Estimates, from a fitted model

# ML-estimated Young's modulus [GPa]; ML-estimated volume per atom [Å³]
Dy2MnC4 is 186, 13.01
MgPr2Si2 is 120, 23.8
Hf2.4Ni2Sn0.6 is 180, 17.09
Ta0.96Nb0.04C0.98 is 512, 10.99
O9Ta2Zn4 is 150, 11.49
Hf6AlN4Si is 296, 13.82
C3MnTi4 is 324, 11.45
Cu6NdLu6PO19 is 166, 12.09
Mn2.95Ga0.9Si0.1 is 163, 13.54
Ta0.33Al0.132Ga0.088Fe0.45 is 265, 13.78
CoCrS is 180, 12.71
C5CrHfNbTaTi is 459, 10.83
O10H9S3I2 is 17.3, 13.39
Tb3Al0.6In0.4C is 145, 23.3
Ti0.7Mo0.3C is 492, 10.25
AuAl33Mn12 is 176, 14.53
NbV3 is 107, 14.93
B0.015SiN0.1017C0.9153 is 378, 10.65
Co0.2Ni0.8Si is 220, 12.00
TePdO4 is 110, 12.65
Gd2Li18Ti2Co3O19 is 161, 9.33
B2N is 339, 8.16
PbZr0.32Ti0.68O3 is 108, 13.33
Ba0.92Ni4Sb4.99Sn7.01 is 110, 22.9